Rough figures, taken from calculations and perturbed at random

[approximate hybrid DFT (HSE06)] ferroelectric orthorhombic HfO2, defect pair of a missing O atom and Y on the Hf site (v_O–Y_Hf): binding energy for (Y_Hf–v_O)•• from Y_Hf× + v_O•• (positive = bound) = 0.54 eV